{"compound": "amorphous SiO2/HfO2 with an oxide layer of 75% W and 25% Ge", "method": "ML-r2SCAN meta-GGA", "remark": "a learned potential made the glass; this method failed a lab check; the HfO2 is largely crystalline", "Vth shift [V]": -0.193}
{"compound": "AgSn₂F₁₀", "space_group": "Pc", "method": "ML-r2SCAN+U", "remark": "without LO-TO splitting", "highest Γ-point phonon frequency [cm^-1]": 648}
{"compound": "Ag₃GaAl", "space_group": "Cmcm", "method": "ML-DFT (PBEsol)", "bulk modulus B0 [GPa]": 103}
{"compound": "Tl2OsF6", "space_group": "P-3m1", "method": "ML-r2SCAN meta-GGA", "hole effective mass mh* [m_0]": 22.2}